Surrogate-model predictions for materials that may not exist (not calculations):

We ran ML-r²SCAN on Mg11MnZn8Ga2Pd2 (P4/mmm) and found that its Im ε_inter at ħω = 5 eV is 2.61.
We ran ML-r²SCAN on CuBa2O4Ge3 (P-4m2) and found that its Im ε_inter at ħω = 5 eV is 3.83.
We ran ML-r²SCAN on Hf4Cu3Bi (I4/mmm) and found that its Im ε_inter at ħω = 5 eV is 10.6.
We ran ML-r²SCAN on SrCa3AuIn intermetallic (P-6m2) and found that its Im ε_inter at ħω = 5 eV is 4.11.
We ran ML-r²SCAN on Pt3Y2 intermetallic (Ibam) and found that its Im ε_inter at ħω = 5 eV is 8.07.
When Hf6MgSi7Ag2Ru3 (P4/mmm) is calculated with ML-r²SCAN, the Im ε_inter at ħω = 5 eV is 10.6.
When HfCuBi intermetallic (Pmma) is calculated with ML-r²SCAN+rVV10, the Im ε_inter at ħω = 5 eV is 9.8.
When BaSm2Hg2Rh4 (P31m) is calculated with ML-r²SCAN, the Im ε_inter at ħω = 5 eV is 5.98.
When Zr6Al3B2Rh (C2/m) is calculated with ML-r²SCAN, the Im ε_inter at ħω = 5 eV is 9.4.
We ran ML-r²SCAN on Zn2Ga3Te4Pd24 (Immm) and found that its Im ε_inter at ħω = 5 eV is 5.75.
We ran ML-r²SCAN on ZnIn5 (C2/m) and found that its Im ε_inter at ħω = 5 eV is 0.85.
We ran ML-r²SCAN on CaLaPd5Sb2 (Pnma) and found that its Im ε_inter at ħω = 5 eV is 6.51.
We ran ML-r²SCAN on tantalum boride (Ta5B) (Cmmm) and found that its Im ε_inter at ħω = 5 eV is 13.8.
We ran ML-r²SCAN on ScHf3C2Sb2 (P3m1) and found that its Im ε_inter at ħω = 5 eV is 10.4.
We ran ML-r²SCAN on barium manganese nickel arsenide (BaMnNiAs2) (I-4m2) and found that its Im ε_inter at ħω = 5 eV is 7.77.
When SrBe13 intermetallic (Fm-3c) is calculated with ML-r²SCAN, the Im ε_inter at ħω = 5 eV is 9.0.
When GeNb3Os (P-1) is calculated with ML-r²SCAN, the Im ε_inter at ħω = 5 eV is 14.3.
When Ca3Pd2Ga9 intermetallic (Immm) is calculated with ML-r²SCAN, the Im ε_inter at ħω = 5 eV is 6.84.
We ran ML-r²SCAN on sodium barium gallium germanide (Na2Ba2GaGe2) (C2/m) and found that its Im ε_inter at ħω = 5 eV is 4.69.
We ran ML-r²SCAN on Ca4Zr5 intermetallic (P2_1/m) and found that its Im ε_inter at ħω = 5 eV is 3.79.
When Ba3Sr3Ca13Ga8Au3 (Pm) is calculated with ML-r²SCAN, the Im ε_inter at ħω = 5 eV is 4.19.
When YNi9Ge2 (I41/amd) is calculated with ML-r²SCAN, the Im ε_inter at ħω = 5 eV is 6.72.
When SnZn2SbO8 (R-3m) is calculated with ML-r²SCAN+U, the Im ε_inter at ħω = 5 eV is 1.39.
When InNbAsP4 (P4/m) is calculated with ML-r²SCAN, the Im ε_inter at ħω = 5 eV is 13.7.
When lanthanum yttrium tin antimonide (LaY3SnSb3) (Pm-3m) is calculated with ML-r²SCAN, the Im ε_inter at ħω = 5 eV is 9.0.
When Ga2PdCu (P4/mmm) is calculated with ML-r²SCAN, the Im ε_inter at ħω = 5 eV is 7.80.
When strontium palladium gallium silicide (Sr2Pd4Ga3Si) (P-4m2) is calculated with ML-r²SCAN, the Im ε_inter at ħω = 5 eV is 5.17.
When hafnium nitride (Hf8N5) (R-3m) is calculated with ML-r²SCAN, the Im ε_inter at ħω = 5 eV is 5.74.
We ran ML-r²SCAN on CaNi4SbAs2 (P4/mmm) and found that its Im ε_inter at ħω = 5 eV is 7.45.
We ran ML-r²SCAN on VNb5Al4 intermetallic (P4/mmm) and found that its Im ε_inter at ħω = 5 eV is 9.6.
We ran ML-r²SCAN on SnCu2In2ZnNb2 (Immm) and found that its Im ε_inter at ħω = 5 eV is 13.4.
We ran ML-r²SCAN on WCu2Pt4 (P3m1) and found that its Im ε_inter at ħω = 5 eV is 7.13.